Surrogate-model predictions

{"compound": "bcc Mo(110)/cubic CeO2(111) junction", "method": "estimated r2SCAN+rVV10", "remark": "this method failed a lab check: work of separation", "separation work [J/m²]": 2.46}